Machine-learning estimates, not calculations

Task: estimate the estimated r²SCAN+rVV10 result for the ThTe(110) [Pm-3m]/TaGe2(10-10) [P6_222] interface.
Answer: ideal work of separation 2.24 J/m^2

Task: estimate the estimated r²SCAN+rVV10 result for the TiGa3(001) [I4/mmm]/SrTe(100) [Fm-3m] interface (remark: this method failed a lab check: work of separation).
Answer: ideal work of separation 0.75 J/m^2

Task: estimate the estimated r²SCAN+rVV10 result for the TaO2(110) [P4_2/mnm]/Al(100) [Fm-3m] interface.
Answer: ideal work of separation 1.77 J/m^2

Q: What does estimated r²SCAN+rVV10 give for the ScPO4(110) [I4_1/amd]/YScO3(110) [Pnma] interface?
A: The ideal work of separation is 1.26 J/m^2.

Task: estimate the estimated r²SCAN+rVV10 result for P-3m1 PdTe2(0001) on I-42m Zr3GeO8(001) (remark: this method failed a lab check: work of separation).
Answer: ideal work of separation 0.4 J/m^2

Q: What does estimated r²SCAN+rVV10 give for the Ti(10-11) [P6_3/mmc]/HfIr3(100) [Pm-3m] interface?
A: The ideal work of separation is 7.15 J/m^2.

Task: estimate the estimated r²SCAN+rVV10 result for the ScB2(0001) [P6/mmm]/Nb(100) [Im-3m] interface.
Answer: ideal work of separation 6.51 J/m^2

Task: estimate the estimated r²SCAN+rVV10 result for Ama2 Sr2SnS4(010) on P4mm BaTiO3(110).
Answer: ideal work of separation 1.12 J/m^2

Task: estimate the estimated r²SCAN+rVV10 result for the Cu(111) [Fm-3m]/NaTmS2(10-14) [R-3m] interface (remark: this method failed a lab check: work of separation).
Answer: ideal work of separation 1.18 J/m^2

Q: What does estimated r²SCAN+rVV10 give for P-6m2 ZrTe(10-10) on Pnma YScO3(100) (remark: this method failed a lab check: work of separation)?
A: The ideal work of separation is 0.43 J/m^2.

Task: estimate the estimated r²SCAN+rVV10 result for the FeSn(0001) [P6/mmm]/Ti2C(111) [Fd-3m] interface.
Answer: ideal work of separation 4.16 J/m^2

Task: estimate the estimated r²SCAN+rVV10 result for P4/mmm SrNb4O6(001) on Im-3m Nb(100).
Answer: ideal work of separation 2.25 J/m^2